- Ga₄CdP₄Se (C222): ML-r2SCAN+rVV10 and r2SCAN hole polaron stabilization energy 13.3 meV
- Mg2Sc3CrS8 (P63/mmc): ML-r2SCAN+rVV10 and r2SCAN hole polaron stabilization energy 77 meV
- Cu3VOSe3 (R3m): ML-r²SCAN hole polaron stabilization energy 6.5 meV
- ordered ZnTe₀.₂₅Se₀.₅S₀.₂₅ (I4̄2m): ML-r²SCAN hole polaron stabilization energy 24.1 meV
- Ni₂CdSm₄CaO₁₂ (P1̄): ML-r²SCAN hole polaron stabilization energy 138 meV
- VTiLaO₆ (P6₃mc): ML-r²SCAN hole polaron stabilization energy 253 meV
- C₆H₁₄ClNO (P2₁): ML-r²SCAN hole polaron stabilization energy 308 meV
- Rb4P2S6 (P21/c): ML-r2SCAN+rVV10 and r2SCAN hole polaron stabilization energy 115 meV
- NaMg4As3 (Cmmm): ML-r²SCAN hole polaron stabilization energy 39 meV
- Rb2Pd3O4 (P21): ML-r²SCAN hole polaron stabilization energy 98 meV
- H₇IO₁₀S (P1̄): ML-r²SCAN hole polaron stabilization energy 479 meV
- TiAg₂SrO₄ (I222): ML-r²SCAN hole polaron stabilization energy 110 meV
- BaSnO2 (P21/c): ML-r²SCAN hole polaron stabilization energy 112 meV
- Y₂MgO₄ (R3m): ML-r²SCAN hole polaron stabilization energy 335 meV
- CdAgBSe₃ (Cm): ML-r²SCAN hole polaron stabilization energy 25.7 meV
- C11H8N2 (Im-3m): ML-r²SCAN hole polaron stabilization energy 53 meV
- GaNiZr (F4̄3m): ML-r²SCAN hole polaron stabilization energy 11.4 meV
- BiYP₂Se₆ (P1̄): ML-r2SCAN+rVV10 and r2SCAN hole polaron stabilization energy 30 meV
- ordered Ba₂In₀.₅Ga₀.₅SbO₆ (P1̄): ML-r²SCAN hole polaron stabilization energy 255 meV
- Bi₃Hg₄ZnBr₁₃O₃ (P1̄): ML-r2SCAN+rVV10 and r2SCAN hole polaron stabilization energy 101 meV
- LiCsSe (Pnma): ML-r2SCAN+rVV10 and r2SCAN hole polaron stabilization energy 97 meV
- Ge₈O₇Te (P1̄): ML-r2SCAN+rVV10 and r2SCAN hole polaron stabilization energy 70 meV
- KYP2S6 (P21): ML-r²SCAN hole polaron stabilization energy 87 meV
- ZrPbS₃ (Pnma): ML-r2SCAN+rVV10 and r2SCAN hole polaron stabilization energy 49 meV
- Ga₂Ca₂O₅ (Ima2): ML-r²SCAN hole polaron stabilization energy 277 meV
- ordered SrLi₂Te₀.₂₅S₁.₇₅ (P3̄m1): ML-r²SCAN hole polaron stabilization energy 111 meV
- ordered Mg₀.₅Zn₀.₅Te₀.₅S₀.₅ (I2₁2₁2₁): ML-r2SCAN+rVV10 and r2SCAN hole polaron stabilization energy 38 meV
- Sn₂AlBi₃Se₈ (P3m1): ML-r2SCAN+rVV10 and r2SCAN hole polaron stabilization energy 21.8 meV
- Ga7AlP8 (F-43m): ML-r2SCAN+rVV10 and r2SCAN hole polaron stabilization energy 11.8 meV
- B₂SeS₂ (I4₁md): ML-r2SCAN+rVV10 and r2SCAN hole polaron stabilization energy 18.8 meV
- TaInBa₄O₈ (Cmmm): ML-r²SCAN hole polaron stabilization energy 266 meV
- C₁₄H₂₄Cu₂O₁₈ (P1̄): ML-r2SCAN+rVV10 and r2SCAN hole polaron stabilization energy 261 meV